# Values estimated by a neural network for real and hypothetical materials (not calculations)

[ML-r²SCAN+rVV10] a-S15Sb63Si4Te18 (remark: a learned potential made the glass): energy of formation = 0.00 eV atom⁻¹
[ML-HSE06] YAuP [P63mc]: predicted band gap Eg = 0.00 eV
[ML-HSE06+SOC] InGaSb (In fraction 0.125)–AlSb heterointerface grown on InP(001) (remark: this method failed a lab check): conduction band lineup (AlSb measured from In0.125Ga0.875Sb) = 0.04 eV
[ML-r²SCAN+rVV10] a-Se32Si39Te29 (remark: a learned potential made the glass): density = 3.71 g/cm³
[ML-r2SCAN] Ni2Ge on ZnO(0001): specific interface energy γi = 1.42 J/m2
[an ML model of a dielectric-dependent hybrid+SOC] AgTa0.25Nb0.75O3/SrZr0.75Ti0.25O3 on KTaO3(001) (remark: this method failed a lab check): conduction band lineup (SrZr0.75Ti0.25O3 measured from AgTa0.25Nb0.75O3) = 1.38 eV
[ML-r²SCAN+rVV10] Fm-3m Pt(110) grown on C2/c Bi2Se3O10(110) (remark: this method failed a lab check): W_sep = 0.95 J/m2
[ML-PBEsol] Gd6Cu3BS6N2 [No. 160]: enthalpy of formation = -1.54 eV atom⁻¹
[ML-r2SCAN] Tm7ScO12 [P-1] (remark: 4f levels left out): predicted band gap Eg = 4.70 eV
[ML-HSE06+SOC] ZnCdSe (Zn fraction 0.9375)–In0.25Al0.5Ga0.25As0.0625P0.9375 heterointerface grown on AlAs0.9375P0.0625(001) (remark: this method failed a lab check): conduction band lineup (In0.25Al0.5Ga0.25As0.0625P0.9375 measured from Zn0.9375Cd0.0625Se) = 0.10 eV
[ML-r²SCAN+rVV10] bilayer La2SiBr2 (remark: this method failed a lab check): work of separation W_sep = 0.203 J/m2
[ML-r²SCAN+U] Sr15NaCu8O24 [No. 5]: G = 58 GPa
[ML-r²SCAN with HSE06 band edges] RhTe on 4H-SiC(0001) (remark: this method failed a lab check): ΦBn = 1.05 eV
[ML-r2SCAN] crystalline Ta3NbC4 gate electrode on a-HfO2 (remark: a learned potential made the glass): work of separation with slabs frozen at the interface geometry = 1.88 J/m2
[ML-r2SCAN] AcNbO4 [Cmc21], (010) surface, from the bulk band edges: ionization potential (IP) = 6.54 eV
[ML-r2SCAN] (100)-oriented Ga2Ti2O7 surface [No. 14], from the bulk band edges: ionization potential (IP) = 8.61 eV